zinc gallium sulfide (ZnGa<sub>2</sub>S<sub>4</sub>) (P-3m1) was studied in ML-r2SCAN+rVV10, where its average LTC at 300 K excluding isotope scattering, from r2SCAN Boltzmann transport calculations equals 8.0 W m-1 K-1.

intermetallic Cr<sub>3</sub>Fe<sub>3</sub>Ni<sub>5</sub>Ir<sub>5</sub> (P4mm) was studied in ML-DFT (PBEsol), where its bulk resistivity at room temperature equals 29.5 μΩ cm.

Within ML-r2SCAN meta-GGA, non-crystalline (SiO<sub>2</sub>)<sub>0.541</sub>(Ta<sub>2</sub>O<sub>5</sub>)<sub>0.258</sub>(TiO<sub>2</sub>)<sub>0.201</sub> (remark: a learned potential made the glass) is found to have an estimated bandgap energy with band tails included of 3.51 eV.

Within ML-HSE06 + spin-orbit coupling, InGaP (56.25% In)/InGaAs (75% In) grown on In<sub>0.6875</sub>Ga<sub>0.3125</sub>P(001) (remark: this method failed a lab check) is found to have a conduction band offset of In<sub>0.75</sub>Ga<sub>0.25</sub>As with respect to In<sub>0.5625</sub>Ga<sub>0.4375</sub>P of -0.63 eV.

Within ML-r2SCAN meta-GGA, intermetallic MgGa<sub>3</sub>Al<sub>2</sub> (P-3m1) is found to have a formation energy of 0.04 eV per atom.

Within ML-r2SCAN+rVV10, non-crystalline (P<sub>2</sub>O<sub>5</sub>)<sub>0.661</sub>(Al<sub>2</sub>O<sub>3</sub>)<sub>0.125</sub>(GeO<sub>2</sub>)<sub>0.214</sub> (remark: a learned potential made the glass) is found to have an energy of formation from the elements of -2.35 eV per atom.

Within ML-HSE06 + spin-orbit coupling, CdMgTe (62.5% Cd)/ZnCdTe (18.75% Zn) grown on Zn<sub>0.125</sub>Cd<sub>0.875</sub>Te(001) (remark: this method failed a lab check) is found to have a conduction band offset of Zn<sub>0.1875</sub>Cd<sub>0.8125</sub>Te with respect to Cd<sub>0.625</sub>Mg<sub>0.375</sub>Te of -0.28 eV.

Within ML-r2SCAN+rVV10, C<sub>16</sub>H<sub>16</sub>N<sub>2</sub>S<sub>2</sub> (P-1) is found to have an effective mass of holes of 5.9 m₀.

The (102) surface of CaMg2BiBr3 (P4/mmm) was studied in ML-r2SCAN meta-GGA, where its E<sub>surf</sub> equals 0.25 J m⁻².

bismuth iron oxide (Bi<sub>2</sub>Fe<sub>4</sub>O<sub>9</sub>) (P321) (temperature: 300) was studied in ML-r2SCAN meta-GGA, where its average LTC at 300 K excluding isotope scattering, from r2SCAN Boltzmann transport calculations equals 2.13 W m-1 K-1.

Within ML-HSE06 hybrid DFT, barium yttrium zinc oxide (BaY<sub>2</sub>ZnO<sub>5</sub>) (Pnma) is found to have an electronic contribution to the dielectric constant of 3.95.

Within ML-HSE06 + spin-orbit coupling, CdO/In<sub>0.3125</sub>Al<sub>0.25</sub>Ga<sub>0.4375</sub>N grown on Al<sub>0.375</sub>Ga<sub>0.625</sub>N(10−10) (remark: this method failed a lab check) is found to have a valence band offset of CdO with respect to In<sub>0.3125</sub>Al<sub>0.25</sub>Ga<sub>0.4375</sub>N of 0.29 eV.